Estimates, from a fitted model

# ML-estimated work function Φ [eV]; ML-estimated melting point [K]; ML-estimated Debye temperature [K]; ML-estimated bulk modulus B [GPa]; ML-estimated atomic volume [Å³/atom]
VTeCl9 is 5.8 372 154 10.7 27.7
Sn4.008P0.876As2.044 is 4.6 733 234 50 24.3
Li14Mn2O9 is 3.6 1382 713 88 9.09
CeLi0.24N2.03Ni0.56 is 3.2 1797 421 150 12.60
La2ZnO4 is 4.0 1902 381 116 15.03
Pt0.3Pd0.7C is 5.1 1344 324 175 11.83
Sr3YGe2 is 2.1 1575 249 41.7 30.9
FeAl2Se4 is 4.8 1433 247 40.6 23.2
Ta0.8Nb0.2Fe1.14Te3 is 4.9 1245 184 34.7 24.6
Ta0.9Hf0.1C0.91 is 4.0 3854 580 335 11.28
CaAl5 is 3.8 1071 400 63 20.6
Tl1.75Rb0.25TeBr6 is 5.1 702 115 16.7 33.9